Surrogate-model predictions

Q: What does ML-r2SCAN+rVV10 give for a film of cubic Nb3Au(100) on tetragonal NbAs(001)?
A: The work of separation is 4.23 J/m^2.

Q: What does ML-r2SCAN+rVV10 give for a film of monoclinic Pd7Se2(001) on cubic KMgH3(100) (remark: this method failed a lab check: work of separation)?
A: The work of separation is 1.37 J/m^2.

Q: What does ML-r2SCAN+rVV10 give for P4/nmm BiOCl(001) on P-3m1 Ho2O2Se(01-11)?
A: The work of separation is 0.42 J/m^2.

Q: What does ML-r2SCAN+rVV10 give for a film of cubic Fe(110) on rhombohedral LiNbO3(11-20) (remark: this method failed a lab check: work of separation)?
A: The work of separation is 2.1 J/m^2.

Q: What does ML-r2SCAN+rVV10 give for a film of cubic PrB6(111) on cubic FeCo(110)?
A: The work of separation is 2.99 J/m^2.

Task: estimate the ML-r2SCAN+rVV10 result for a film of tetragonal NbAs(103) on rhombohedral PtCoO2(01-12).
Answer: work of separation 1.65 J/m^2

Task: estimate the ML-r2SCAN+rVV10 result for Fm-3m Cu(111) on R-3m RbErO2(10-14) (remark: this method failed a lab check: work of separation).
Answer: work of separation 0.82 J/m^2

Q: What does ML-r2SCAN+rVV10 give for a film of monoclinic CoGe(100) on cubic LaN(100) (remark: this method failed a lab check: work of separation)?
A: The work of separation is 2.38 J/m^2.